Output of a DFT surrogate for materials that may not exist (not calculations).

With ML-r2SCAN, we obtain for Ir2MnPtO8 (Cmmm) a predicted band gap with SOC of 0.00 eV.
With ML-r2SCAN, we obtain for Ba2In5GeAu2 (P2_1) a predicted band gap with SOC of 0.00 eV.